Estimates, from a fitted model

Furthermore, C2/c BC13N10V2 exhibits an ML-estimated volume per atom of 14.48 Å^3.
Furthermore, P4/nmm CdSe0.84S0.16 exhibits an ML-estimated volume per atom of 28.6 Å^3.
Furthermore, Cs3Ho2O9 exhibits an ML-estimated volume per atom of 17.94 Å^3.
Furthermore, Na2ZrH6O6 exhibits an ML-estimated volume per atom of 9.89 Å^3.
Furthermore, Ba2H7O8PrSe exhibits an ML-estimated volume per atom of 11.54 Å^3.
Furthermore, BrH4NO5Si exhibits an ML-estimated volume per atom of 11.88 Å^3.
Furthermore, Ti3ReO exhibits an ML-estimated volume per atom of 13.70 Å^3.
Furthermore, As3Ba2C2 exhibits an ML-estimated volume per atom of 27.2 Å^3.
Furthermore, CeO3Ti exhibits an ML-estimated volume per atom of 12.22 Å^3.